These calculated values have been blurred a little, so none is exact

crystal  symmetry  system  functional  remark  result
alpha-quartz silica  P3221, trigonal  defect pair of a Hf substitutional on Si and a C substitutional on Si  approximate DFT-HSE06  C_Si–Hf_Si can rearrange into a lower defect  transition level above valence band (+1/0) 1.06 eV
2H-tungsten disulfide  P63/mmc, hexagonal  defect pair of a Re substitutional on W and an O substitutional on S  approximate DFT-HSE06  the donor level of Re_W is probably too deep  binding energy (positive if they attract) (Fermi level at the valence band's top) -0.71 eV
In2O3  Ia-3  W migration by the interstitial mechanism, bixbyite, charge +4  approximate DFT-HSE06  In r2SCAN a form with the displaced host atom further from the guest, or the host further rearranged, lies up to 1.2 eV below the lowest compact form; If the spin changes on the way, to 2 unpaired electrons, the barrier in r2SCAN could be as low as 1.58 eV; If the spin changes on the way, to 2 unpaired electrons, the barrier in HSE06 could be as low as 1.50 eV  migration barrier (in all three dimensions) 1.93 eV
zirconium silicate (ZrSiO4)  I41/amd, tetragonal  Si-site vacancy  approximate DFT-HSE06  the host may rearrange around v_Si(-1); v_Si can rearrange into a lower defect  transition level above valence band (-1/-4) 2.8 eV
IGZO (InGaZnO4)  P2/m, monoclinic  Hf_{i} migration, ordered crystalline, q=+4  approximate DFT-r2SCAN  In r2SCAN a form with the displaced host atom further from the guest, or the host further rearranged, lies up to 0.9 eV below the lowest compact form  migration barrier (along [0 1 0]) 1.69 eV
zinc-blende Si0.5Ge0.5  -  defect pair of a Sb substitutional on Si and a P substitutional on Si, ordered alloy  approximate DFT-HSE06  -  transition level above valence band (+2/+1) 0.71 eV
4H-SiC  P63mc  Cl on C's site next to N on C's site  approximate DFT-HSE06  -  binding energy (positive if they attract) (Cl_C(+1) + N_C(+1) → Cl_C–N_C(+2)) -0.01 eV
diamond-cubic Ge  Fd-3m  Al on Ge's site next to a vacancy of Ge  approximate DFT-HSE06  Al_Ge–v_Ge(-2) may not be converged  binding energy (positive if they attract) (Al_Ge(-1) + v_Ge(-1) → Al_Ge–v_Ge(-2)) 0.91 eV
monoclinic zirconia  P21/c, monoclinic  defect pair of a Nb substitutional on Zr and a Cl substitutional on O  approximate DFT-HSE06  -  transition level below conduction band (+2/+1) 2.47 eV
HfZrO4  Pc  Ga on Hf's site next to La on Zr's site, an ordered alloy  approximate DFT-HSE06  the host may rearrange around Ga_Hf–La_Zr(0)  binding energy (positive if they attract) (between neutral defects) 1.64 eV
monoclinic hafnium oxide  -  defect pair of H in an interstitial position and an O-site vacancy  approximate DFT-HSE06  -  binding energy (positive if they attract) (v_O(0) + H_i(-1) → v_O–H_i(-1)) 0.82 eV
wurtzite zinc oxide  -  defect pair of a Zn-site vacancy and a S substitutional on O  approximate DFT-HSE06  S_O–v_Zn can rearrange into a lower defect  transition level above valence band (0/-2) 1.68 eV